# Machine-learning estimates

ML-r2SCAN meta-GGA run on O12Si3W2 (P2_13) finished: static dielectric constant = 8.7
ML-r2SCAN+U and HSE06 run on orthorhombic iron(III) molybdate finished: static dielectric constant = 9.9
ML-HSE06 hybrid DFT run on beryllium peroxide (Pa-3) finished: static dielectric constant = 8.4
ML-r2SCAN+D4 run on O4SeSn (Pnma) finished: static dielectric constant = 9.0